Machine-learning estimates, not calculations

compound & symmetry & system & theory & remark & result \\
\hline
wurtzite GaN & P63mc & interstitial Be next to interstitial K & ML-HSE06 & shallow levels aren't counted & +3/+1 level relative to the VBM 2.89 eV \\
ZnS & - & interstitial Be atoms with charge 0, zinc-blende & ML-estimated HSE06 & - & migration enthalpy 0.84 eV \\
C & Fd-3m & Be_i-Li_i complex & surrogate HSE06 & shallow levels aren't counted & transition level above valence band (0/-1) 5.07 eV \\
4H-SiC & - & Si monovacancy and F substituting for Si side by side & ML-predicted HSE06 & - & binding energy when E_F lies at mid-gap 2.13 eV \\
Si & Fd-3m & Cr migration by the interstitial mechanism, diamond-cubic, charge +3 & ML-predicted r2SCAN & - & energy barrier for diffusion (excluding formation) 1.21 eV \\
β-Ga2O3 & - & Ta_Ga substitutional defect adjacent to Re occupying one Ga site & ML-HSE06 & - & binding energy (positive if they attract) (Fermi level at the conduction band's bottom) 0.38 eV \\
AlN & P63mc & migration of interstitial Cr, wurtzite, charge +1 & ML-predicted r2SCAN & - & migration barrier 2.09 eV \\
HfO2 & Pca21 & Se at an O site beside a B atom occupying a Hf site & surrogate HSE06 & - & reaction energy gain for B_Hf(-1) + Se_O(+2) → B_Hf–Se_O(+1) 2.95 eV \\
α-Al2O3 & - & first-neighbour pair formed by the Li-on-Al substitution and N occupying one O site & ML-predicted HSE06 & - & binding energy, neutral complex from neutral partners 2.42 eV \\
quartz (SiO2) & P3221 & Na at an interstitial site and the Si monovacancy on neighbouring sites & ML-predicted HSE06 & - & binding energy with the Fermi level at mid-gap 3.18 eV \\
wurtzite BeO & - & one Ta atom in place of a host Be atom as a nearest neighbour of a single In atom replacing Be & ML-estimated HSE06 & shallow levels aren't counted & ε(-1/-2) referenced to the valence band edge 8.24 eV \\
SrTiO3 & I4/mcm & fluorine migration by the interstitial mechanism, tetragonal, charge -1 & surrogate r2SCAN & - & rate-limiting migration barrier 0.96 eV \\